{"formula": "Ca6AsN2Br3", "sg": "C2/m", "xc": "ML-DFT-r2SCAN", "hole mass [m_e]": 5.8}
{"formula": "Sr11PaSb3N6", "sg": "P21/c", "xc": "ML-r2SCAN+rVV10", "hole mass [m_e]": 0.97}
{"formula": "CdZnF4", "sg": "P21/m", "xc": "ML-DFT-r2SCAN", "hole mass [m_e]": 3.4}
{"formula": "AuMnCl4", "sg": "P-1", "xc": "ML-r2SCAN+U+rVV10", "hole mass [m_e]": 2.46}
{"formula": "Na4GaOsO6", "sg": "C2", "xc": "ML-DFT-r2SCAN", "hole mass [m_e]": 9.9}
{"formula": "KGeICl2", "sg": "P21/m", "xc": "ML-r2SCAN+rVV10", "hole mass [m_e]": 0.74}
{"formula": "SrMnKCl5", "sg": "P21/c", "xc": "ML-r2SCAN+U+rVV10", "hole mass [m_e]": 10.9}
{"formula": "LiPdAlF6", "sg": "P-31c", "xc": "ML-DFT-r2SCAN", "hole mass [m_e]": 18.7}
{"formula": "Zn3SeS2", "sg": "I-4m2", "xc": "ML-DFT-r2SCAN", "hole mass [m_e]": 0.76}
{"formula": "Ag2BiAlO4", "sg": "P-3m1", "xc": "ML-DFT-r2SCAN", "hole mass [m_e]": 1.47}
{"formula": "Li2V2SeS3", "sg": "P3m1", "xc": "ML-DFT-r2SCAN", "hole mass [m_e]": 3.07}
{"formula": "CsTlSiS3", "sg": "C2/m", "xc": "ML-r2SCAN+rVV10", "hole mass [m_e]": 1.57}
{"formula": "Ga2TeS5", "sg": "P1", "xc": "ML-r2SCAN+rVV10", "hole mass [m_e]": 1.83}
{"formula": "K2TlRh3F12", "sg": "R-3m", "xc": "ML-DFT-r2SCAN", "hole mass [m_e]": 6.8}
{"formula": "CsNaYCl5", "sg": "P1", "xc": "ML-r2SCAN+rVV10", "hole mass [m_e]": 8.4}
{"formula": "Be2Zn3Cr2In3O5F15", "sg": "P1", "xc": "ML-r2SCAN+rVV10", "hole mass [m_e]": 19.8}
{"formula": "SrZnOS", "sg": "Pnma", "xc": "ML-DFT-r2SCAN", "hole mass [m_e]": 1.07}
{"formula": "TlPdF4", "sg": "C2/c", "xc": "ML-DFT-r2SCAN", "hole mass [m_e]": 2.94}
{"formula": "Sr3ThSe7", "sg": "Imm2", "xc": "ML-r2SCAN+rVV10", "hole mass [m_e]": 1.23}
{"formula": "K3Mg2F7", "sg": "I4/mmm", "xc": "ML-DFT-r2SCAN", "hole mass [m_e]": 9.4}
{"formula": "SrYCuTe3", "sg": "Cmcm", "xc": "ML-r2SCAN+rVV10", "hole mass [m_e]": 0.51}
{"formula": "TlBaSBr", "sg": "R3m", "xc": "ML-r2SCAN+rVV10", "hole mass [m_e]": 1.25}
{"formula": "C16H16Cl2GaBrO3", "sg": "P-1", "xc": "ML-r2SCAN+rVV10", "hole mass [m_e]": 10.4}
{"formula": "PdO2", "sg": "Pbcn", "xc": "ML-DFT-r2SCAN", "hole mass [m_e]": 2.36}